Calculated results with some random noise added

approximate HSE06 gives Si on Hf's site next to Y on Hf's site in polar orthorhombic HfO2 in Pca21 an energy lowering upon pairing, Si_Hf(-2) + Y_Hf(-1) → Si_Hf–Y_Hf(-3) of -0.27 eV.